Estimates for ideal, clean interfaces

1. P4/nmm Ta2Se(001) on P63/mmc AuSn(10-11): ML-predicted r²SCAN+rVV10 work of interfacial separation 0.69 J/m²
2. R-3m HgIn(01-12) on Pm-3m HfRu(100): ML-predicted r²SCAN+rVV10 work of interfacial separation 3.08 J/m²
3. Fm-3m ScB12(110) on Pnnm Zr2Se(100): ML-predicted r²SCAN+rVV10 work of interfacial separation 2.64 J/m²
4. P63/mmc Ti(0001) on P-31m Ta2N(0001): ML-predicted r²SCAN+rVV10 work of interfacial separation 5.7 J/m²
5. tetragonal Ta2Se (001) on chalcopyrite AgInTe2 (001): ML-predicted r²SCAN+rVV10 (remark: this method failed a lab check: work of separation) work of interfacial separation 0.3 J/m²
6. P42/mnm V8N(100) on Fm-3m Ag(111): ML-predicted r²SCAN+rVV10 work of interfacial separation 3.08 J/m²
7. tetragonal Nb21S8 (100) on hexagonal Nb3S4 (10-10): ML-predicted r²SCAN+rVV10 work of interfacial separation 1.92 J/m²
8. Cu3Au(111) on Pd2Si(0001) (Fe2P structure): ML-predicted r²SCAN+rVV10 (remark: this method has passed no lab check, and failed one on pairs that react) work of separation (WoS) 2.71 J/m²
9. rhombohedral BaSnF6 (01-12) on tetragonal CdSnAs2 (110): ML-predicted r²SCAN+rVV10 work of interfacial separation 0.43 J/m²
10. P4/mmm BaNb4O6(100) on Fm-3m PbS(100): ML-predicted r²SCAN+rVV10 (remark: this method failed a lab check: work of separation) work of interfacial separation 1.65 J/m²
11. Im-3m Ta(110) on P213 PtAl(110): ML-predicted r²SCAN+rVV10 work of interfacial separation 4.13 J/m²
12. tetragonal Ti5Te4 (100) on cubic YZn (100): ML-predicted r²SCAN+rVV10 work of interfacial separation 1.5 J/m²